These calculated values have been blurred a little, so none is exact

## monoclinic HfO2, C_O substitution next to Ca in place of one Hf atom
approximate HSE06 results
binding energy (attraction positive) for C_O(-1) + Ca_Hf(-2) → C_O–Ca_Hf(-3): -0.84 eV

## cassiterite (SnO2), nearest-neighbour pair of substitutional Al on the Sn site and a single Sb atom replacing Sn
approximate HSE06 results
binding energy (positive if they attract) (between neutral defects): 2.93 eV

## 4H-SiC in P63mc, Cl_C-O_i pair
approximate HSE06 results
energy lowering upon pairing, Cl_C(+1) + O_i(0) → Cl_C–O_i(+1): 2.8 eV

## sapphire (Al2O3), first-neighbour pair formed by H at an interstitial site and Zr substituting for Al
approximate HSE06 results
charge-conserving binding energy for Zr_Al(+1) + H_i(+1) → Zr_Al–H_i(+2): -0.09 eV

## wurtzite GaN, Li on the Ga sublattice and Cd occupying one Ga site side by side
approximate HSE06 results
binding energy associated with Cd_Ga(-1) + Li_Ga(-2) → Cd_Ga–Li_Ga(-3): -1.08 eV

## monoclinic ZrO2, complex of Ti at a Zr site and an extra, interstitial F atom
approximate HSE06 results
remark: the host may rearrange around Ti_Zr–F_i(0); Ti_Zr–F_i can rearrange into a lower defect; the host may rearrange around F_i(0); F_i can rearrange into a lower defect
E_B (neutral): 0.4 eV

## wurtzite ZnO, Cl at a site normally held by O paired with Cl on the O sublattice at nearest-neighbour distance
approximate HSE06 results
binding energy of the neutral pair: -0.68 eV

## beta-Si3N4, H atom at an interstitial site beside Ti on the Si site
approximate HSE06 results
binding energy (positive if they attract) (Ti_Si(-1) + H_i(+1) → Ti_Si–H_i(0)): 0.95 eV

## wurtzite AlN, complex of the Sc_Al substitutional defect and substitutional Li on the Al site at nearest-neighbour separation
approximate HSE06 results
binding energy of the neutral pair: -0.2 eV

## monoclinic Ga2O3, Ca substituting for Ga paired with Zn on the Ga sublattice at nearest-neighbour distance
approximate HSE06 results
remark: the host may rearrange around Ca_Ga–Zn_Ga(+1)
binding energy of the +1 complex: 0.16 eV

## diamond cubic Si in Fd-3m, interstitial O paired with interstitial O
approximate HSE06 results
association energy for O_i(0) + O_i(0) → O_i–O_i(0): 0.3 eV

## diamond, Ge on C's site next to interstitial C
approximate HSE06 results
pair binding energy for a Fermi level at the valence band's top: 1.4 eV

## alpha-quartz GeO2 in P3121, interstitial H atom next to one Al atom in place of a host Ge atom
approximate HSE06 results
remark: the host may rearrange around H_i(-1)
binding energy (positive if they attract) (Fermi level at the conduction band's bottom): -0.11 eV

## HfZrO4 in Pc, complex of Al at a site normally held by Zr and La at a site normally held by Zr at nearest-neighbour separation, an ordered alloy
approximate HSE06 results
fixed-charge binding energy (q = -2): 0.18 eV

## cubic GaSb, nearest-neighbour configuration of a vacancy left by a missing Ga atom and the Si_Sb substitutional defect
approximate HSE06 results
remark: Si_Sb–v_Ga can rearrange into a lower defect
fixed-charge binding energy for Si_Sb(-1) + v_Ga(-2) → Si_Sb–v_Ga(-3): -0.81 eV

## α-quartz SiO2, phosphorus substituting for silicon beside carbon replacing a silicon atom
approximate HSE06 results
remark: the host may rearrange around C_Si–P_Si(-1); some electrons of C_Si(-2) may be the host's own; the host may rearrange around C_Si(-2)
binding energy evaluated at the conduction band's bottom: 1.44 eV